Machine-learning estimates.

film of hexagonal CdS (10-10) on HfSe3 (001)
functional: ML-r2SCAN+rVV10 with HSE06 band edges
valence band offset E_v(film) − E_v(substrate): -0.47 eV

P2/c LuTaO4(010) on R-3m NaHoS2(0001)
functional: ML-r2SCAN+rVV10 with HSE06 band edges
remark: 4f levels left out
valence band offset E_v(film) − E_v(substrate): -4.58 eV

film of Sr2Si (100) on Sr3Ti2O7 (001)
functional: ML-r2SCAN+rVV10 with HSE06 band edges
valence band offset E_v(film) − E_v(substrate): 3.14 eV

film of Ag2O3 (010) on Ta3N5 (001)
functional: ML-r2SCAN+rVV10 with HSE06 band edges
valence band offset E_v(film) − E_v(substrate): -0.88 eV

F-43m YNiBi(110) on P42/nmc ZrO2(001), fit 2
functional: ML-r2SCAN+rVV10 with HSE06 band edges
valence band offset E_v(film) − E_v(substrate): 4.74 eV

film of ZnO (11-20) on CaO (100)
functional: ML-r2SCAN+rVV10 with HSE06 band edges
valence band offset E_v(film) − E_v(substrate): 0.03 eV

film of CaTe (100) on monoclinic Ga2O3 (100)
functional: ML-r2SCAN+rVV10 with HSE06 band edges
valence band offset E_v(film) − E_v(substrate): 3.44 eV

film of ScBO3 (10-14) on tetragonal GeO2 (101)
functional: ML-r2SCAN+rVV10 with HSE06 band edges
valence band offset E_v(film) − E_v(substrate): -0.43 eV

film of Ta3N5 (110) on ilmenite-type CaSnO3 (01-12)
functional: ML-r2SCAN+rVV10 with HSE06 band edges
valence band offset E_v(film) − E_v(substrate): 2.17 eV

film of RbDyS2 (10-11) on cubic CuI (111)A, fit 3
functional: ML-r2SCAN+rVV10 with HSE06 band edges
remark: 4f levels left out
valence band offset E_v(film) − E_v(substrate): -1.10 eV

Fm-3m GeTe(100) on F-43m BeTe(110)
functional: ML-r2SCAN+rVV10 with HSE06 band edges
valence band offset E_v(film) − E_v(substrate): 0.87 eV

P21/c LaTaO4(100) on Fd-3m Si(110), fit 4
functional: ML-r2SCAN+rVV10 with HSE06 band edges
valence band offset E_v(film) − E_v(substrate): -3.99 eV

film of PtAs2 (100) on Xe (110)
functional: ML-r2SCAN+rVV10 with HSE06 band edges
valence band offset E_v(film) − E_v(substrate): 2.79 eV

film of Cu3VSe4 (110) on MgSc2S4 (110)
functional: ML-r2SCAN+rVV10 with HSE06 band edges
valence band offset E_v(film) − E_v(substrate): 1.42 eV

F-43m AlSb(100) on I-42d CuInTe2(110)
functional: ML-r2SCAN+rVV10 with HSE06 band edges
valence band offset E_v(film) − E_v(substrate): -0.01 eV

film of Li2Se (110) on Ba3SiO5 (001)
functional: ML-r2SCAN+rVV10 with HSE06 band edges
valence band offset E_v(film) − E_v(substrate): -0.39 eV

film of RuP2 (010) on Sr2Ge (100)
functional: ML-r2SCAN+rVV10 with HSE06 band edges
valence band offset E_v(film) − E_v(substrate): -0.71 eV

film of Bi2Se3O10 (100) on hexagonal Si3N4 (10-10)
functional: ML-r2SCAN+rVV10 with HSE06 band edges
valence band offset E_v(film) − E_v(substrate): -1.27 eV

P21/c HfO2(10-1) on Pbcn BiVO4(010)
functional: ML-r2SCAN+rVV10 with HSE06 band edges
valence band offset E_v(film) − E_v(substrate): 0.30 eV

P4/mmm K2PtCl4(111) on P4mm BaTiO3(110), fit 2
functional: ML-r2SCAN+rVV10 with HSE06 band edges
valence band offset E_v(film) − E_v(substrate): 0.19 eV

film of RbAu (100) on ZnF2 (101)
functional: ML-r2SCAN+rVV10 with HSE06 band edges
valence band offset E_v(film) − E_v(substrate): 4.44 eV

I-42d CuAlS2(110) on Ima2 Ca2Al2O5(010)
functional: ML-r2SCAN+rVV10 with HSE06 band edges
valence band offset E_v(film) − E_v(substrate): 2.08 eV

Cmc21 Si2N2O(110) on F-43m CdS(110), fit 2
functional: ML-r2SCAN+rVV10 with HSE06 band edges
valence band offset E_v(film) − E_v(substrate): -0.69 eV

film of Si3Ge (112) [diamond structure (110)] on cubic LaAlO3 (100)
functional: ML-r2SCAN+rVV10 with HSE06 band edges
valence band offset E_v(film) − E_v(substrate): 3.84 eV